Compound & Symmetry & System & Functional & Remark & Result \\
\hline
Ba3Zr8C12 & P-3m1 & (0001) surface & ML-r2SCAN & - & work function 2.6 eV \\
junction between LaAlxLu1−xO3 (x = 0.25) and lead titanate, (001) orientation, at the in-plane lattice constant of AgNbO3 & - & - & an ML model of a dielectric-dependent hybrid+SOC & this method failed a lab check & hole barrier from the first layer into the second -0.6 eV \\
Bi0.51Ti0.19Zr0.18Al0.12O1.69 glass & - & - & ML-r2SCAN+rVV10 & a learned potential made the glass & Young's modulus 73 GPa \\
BaAu4Sn6 & P-6m2 & - & ML-PBEsol & - & phonon-limited resistivity at 300 K 33 μΩ cm \\
monoclinic O6Pb2TcZr & P2_1/c, monoclinic & - & ML-r2SCAN & - & static dielectric constant 76 \\
V3Si5As & C2 & (20-1) surface & ML-r2SCAN & - & work function 4.4 eV \\
orthorhombic Br2H14S3Si7 & Pmn2_1, orthorhombic & - & ML-r2SCAN+rVV10 & - & shear modulus 4.7 GPa \\
monoclinic Al5Dy3O12 & Cc, monoclinic & - & an ML model of an optimally tuned hybrid & 4f levels left out & predicted band gap 7.7 eV \\